Estimates for ideal, clean interfaces

## tin(100)/Mg-ended aluminium diboride-type magnesium diboride (0001)
ML-r²SCAN+rVV10 results
remark: this method has passed no lab check, and failed one on pairs that react
interfacial work of separation: 1.61 J/m²

## Pm3̄m thallium chloride (110)/Cmcm tantalum(V) nitride (001)
ML-r²SCAN+rVV10 results
interfacial work of separation: 1.04 J/m²